Estimated by a model fitted to DFT

At the estimated r2SCAN+rVV10 level, Cmcm Pd3S(001) on P-3m1 SnS2(0001) (remark: this method failed a lab check: work of separation) shows a work of separation of 1.09 J/m².
According to estimated r2SCAN+rVV10, the interface between strontium (111) and baddeleyite-type hafnium oxide (001) (remark: this method failed a lab check: a work of adhesion's change between two substrates) has a work of separation of 1.5 J/m².
At the estimated r2SCAN+rVV10 level, a rhombohedral molybdenum disulfide (0001)/tetragonal barium titanate (100) junction shows a work of separation of 0.61 J/m².
According to estimated r2SCAN+rVV10, R-3 CaSnO3(0001) on Fm-3m Rb2Se(111) has a work of separation of 1 J/m².
According to estimated r2SCAN+rVV10, a cubic palladium (110)/hexagonal SrAgP (10-12) junction (remark: this method failed a lab check: work of separation) has a work of separation of 2.66 J/m².
According to estimated r2SCAN+rVV10, P21/m ZrTe3(001) on I4/mcm W2B(001) has a work of separation of 2.45 J/m².
According to estimated r2SCAN+rVV10, Fm-3m NaCl(100) on I-42d CuInSe2(101) has a work of separation of 0.19 J/m².
According to estimated r2SCAN+rVV10, P63/mcm Y5Ge3(0001) on F-43m CdS(111)B (remark: this method failed a lab check: work of separation) has a work of separation of 2.28 J/m².
At the estimated r2SCAN+rVV10 level, a cubic calcium telluride (100)/cubic potassium chloride (110) junction shows a work of separation of 0.34 J/m².
According to estimated r2SCAN+rVV10, Pm-3m ScPd3(111) on F-43m CdTe(111)B (remark: this method failed a lab check: work of separation) has a work of separation of 1.58 J/m².
At the estimated r2SCAN+rVV10 level, P63/mmc Tc(10-11) on Fm-3m Al(111) shows a work of separation of 4.74 J/m².
At the estimated r2SCAN+rVV10 level, Co(0001) on Al-ended Nb2AlC(0001) (211 MAX structure) (remark: this method has passed no lab check, and failed one on pairs that react) shows a work of separation of 3.96 J/m².
According to estimated r2SCAN+rVV10, a cubic ScPd3 (100)/orthorhombic barium hydride (001) junction (remark: this method failed a lab check: work of separation) has a work of separation of 1.74 J/m².
At the estimated r2SCAN+rVV10 level, a trigonal SrMg2Sb2 (0001)/trigonal gallium phosphate (0001) junction shows a work of separation of 2.34 J/m².
At the estimated r2SCAN+rVV10 level, P42/nmc ZrO2(101) on Pnma ThS2(011) shows a work of separation of 1.21 J/m².
According to estimated r2SCAN+rVV10, Pm-3n V3Sb(100) on P-31c Ti6O(10-10) has a work of separation of 4.26 J/m².
According to estimated r2SCAN+rVV10, a cubic Pd3Sn (111)/cubic silver bromide (100) junction (remark: this method failed a lab check: work of separation) has a work of separation of 1.05 J/m².
According to estimated r2SCAN+rVV10, a cubic BaNbO3 (100)/orthorhombic tungsten diphosphide (010) junction has a work of separation of 1.62 J/m².
At the estimated r2SCAN+rVV10 level, a tetragonal ruthenium dioxide (110)/cubic magnesium ditelluride (100) junction (remark: this method failed a lab check: work of separation) shows a work of separation of 1.33 J/m².
At the estimated r2SCAN+rVV10 level, a cubic SrTl (100)/tetragonal Hf3Te2 (001) junction shows a work of separation of 1.01 J/m².
At the estimated r2SCAN+rVV10 level, a tetragonal tantalum dioxide (100)/cubic indium arsenide (111)A junction (remark: this method failed a lab check: work of separation) shows a work of separation of 1.19 J/m².
According to estimated r2SCAN+rVV10, I4/mmm VNi3(001) on I4/mmm Mn3Ga(001) has a work of separation of 4.36 J/m².
At the estimated r2SCAN+rVV10 level, a hexagonal titanium silicon carbide (0001)/rhombohedral Ba2NF (01-12) junction (remark: this method failed a lab check: work of separation) shows a work of separation of 0.93 J/m².
According to estimated r2SCAN+rVV10, a cubic LaRu2 (110)/cubic gallium arsenide (110) junction (remark: this method failed a lab check: work of separation) has a work of separation of 2.37 J/m².
According to estimated r2SCAN+rVV10, Pm-3m LaSn3(111) on P-3m1 PtSe2(0001) has a work of separation of 0.77 J/m².
At the estimated r2SCAN+rVV10 level, Pm-3m NbIr3(111) on I4/mcm Ta5Si3(101) shows a work of separation of 5.13 J/m².
According to estimated r2SCAN+rVV10, Pm-3m YB6(111) on R-3m B13C2(0001) has a work of separation of 3.52 J/m².
At the estimated r2SCAN+rVV10 level, a cubic Co2MnAl (110)/cubic Co2FeAl (110) junction shows a work of separation of 5.62 J/m².
According to estimated r2SCAN+rVV10, Fm-3m Co2MnSn(110) on I4/mcm Mo5Ge3(110) has a work of separation of 3.68 J/m².
At the estimated r2SCAN+rVV10 level, a cubic ytterbium (100)/cubic beryllium carbide (111) junction (remark: this method failed a lab check: work of separation) shows a work of separation of 0.89 J/m².
According to estimated r2SCAN+rVV10, Pm-3m VRh3(110) on R-3m RbSmO2(10-14) (remark: this method failed a lab check: work of separation) has a work of separation of 1.57 J/m².
At the estimated r2SCAN+rVV10 level, I-42m V3S(110) on Cmcm VB(010) shows a work of separation of 4.15 J/m².